# Machine-learning estimates for real and hypothetical materials (not simulated directly)

Q: What does ML-r²SCAN give for amorphous HfO2 covered by crystalline NbTiN2 (remark: a learned potential made the glass)?
A: The work of separation with slabs frozen at the interface geometry is 1.86 J m-2.

Task: estimate the ML-r²SCAN result for amorphous HfO2 covered by HfOs (remark: a learned potential made the glass).
Answer: work of separation with slabs frozen at the interface geometry 3.76 J m-2

Q: What does ML-r²SCAN give for amorphous HfO2 covered by Lu3La (remark: a learned potential made the glass)?
A: The work of separation with slabs frozen at the interface geometry is 3.89 J m-2.

Task: estimate the ML-r²SCAN result for amorphous SiO2 covered by crystalline TaTiN2 (remark: a learned potential made the glass).
Answer: work of separation with slabs frozen at the interface geometry 0.42 J m-2

Task: estimate the ML-r²SCAN result for amorphous Al2O3 covered by NiMo3 (remark: a learned potential made the glass).
Answer: work of separation with slabs frozen at the interface geometry 2.08 J m-2

Task: estimate the ML-r²SCAN result for crystalline Ta3Pd on amorphous ZrO2 with 4.5 O/nm² between them (remark: a learned potential made the glass).
Answer: work of separation with slabs frozen at the interface geometry 3.56 J m-2

Q: What does ML-r²SCAN give for amorphous SiO2 covered by Cu3Zr (remark: a learned potential made the glass)?
A: The work of separation with slabs frozen at the interface geometry is 1.07 J m-2.

Task: estimate the ML-r²SCAN result for amorphous ZrO2 covered by largely disordered Sr3Rh, with 4.5 interfacial O atoms per nm² (remark: a learned potential made the glass).
Answer: work of separation with slabs frozen at the interface geometry 3.27 J m-2

Task: estimate the ML-r²SCAN result for amorphous Al2O3 covered by TaW, with 2 interfacial O atoms per nm² (remark: a learned potential made the glass).
Answer: work of separation with slabs frozen at the interface geometry 2.55 J m-2

Q: What does ML-r²SCAN give for amorphous HfO2 covered by largely disordered LaMg, with 4.5 interfacial O atoms per nm² (remark: a learned potential made the glass)?
A: The work of separation with slabs frozen at the interface geometry is 3.41 J m-2.

Q: What does ML-r²SCAN give for amorphous HfO2 covered by Ca3Re (remark: a learned potential made the glass)?
A: The work of separation with slabs frozen at the interface geometry is 2.86 J m-2.

Task: estimate the ML-r²SCAN result for amorphous ZrO2 covered by crystalline Ti3HfC4 (remark: a learned potential made the glass).
Answer: work of separation with slabs frozen at the interface geometry 1.99 J m-2

Task: estimate the ML-r²SCAN result for amorphous ZrO2 covered by CrAu (remark: a learned potential made the glass).
Answer: work of separation with slabs frozen at the interface geometry 1.58 J m-2

Q: What does ML-r²SCAN give for amorphous HfO2 covered by crystalline Zr3MoN4 (remark: a learned potential made the glass)?
A: The work of separation with slabs frozen at the interface geometry is 2.35 J m-2.

Q: What does ML-r²SCAN give for crystalline Mo3NbN4 on amorphous ZrO2 (remark: a learned potential made the glass)?
A: The work of separation with slabs frozen at the interface geometry is 2.30 J m-2.

Q: What does ML-r²SCAN give for amorphous ZrO2 covered by Co3Au (remark: a learned potential made the glass)?
A: The work of separation with slabs frozen at the interface geometry is 1.06 J m-2.

Q: What does ML-r²SCAN give for IrPt on amorphous HfO2 with 2 O/nm² between them (remark: a learned potential made the glass)?
A: The work of separation with slabs frozen at the interface geometry is 1.96 J m-2.

Task: estimate the ML-r²SCAN result for amorphous Al2O3 covered by crystalline Ni3ZrN4 (remark: a learned potential made the glass).
Answer: work of separation with slabs frozen at the interface geometry 1.52 J m-2

Q: What does ML-r²SCAN give for largely disordered AgAl on amorphous HfO2 (remark: a learned potential made the glass)?
A: The work of separation with slabs frozen at the interface geometry is 2.05 J m-2.

Task: estimate the ML-r²SCAN result for amorphous Al2O3 covered by crystalline Mo3VC4, with 7 interfacial O atoms per nm² (remark: a learned potential made the glass).
Answer: work of separation with slabs frozen at the interface geometry 1.87 J m-2

Q: What does ML-r²SCAN give for amorphous HfO2 covered by Ta3V (remark: a learned potential made the glass)?
A: The work of separation with slabs frozen at the interface geometry is 3.46 J m-2.

Q: What does ML-r²SCAN give for Ti3Ge on amorphous SiO2 (remark: a learned potential made the glass)?
A: The work of separation with slabs frozen at the interface geometry is 1.71 J m-2.

Q: What does ML-r²SCAN give for amorphous ZrO2 covered by CrMn (remark: a learned potential made the glass)?
A: The work of separation with slabs frozen at the interface geometry is 3.15 J m-2.

Q: What does ML-r²SCAN give for amorphous Al2O3 covered by crystalline NbZrC2 (remark: a learned potential made the glass)?
A: The work of separation with slabs frozen at the interface geometry is 1.32 J m-2.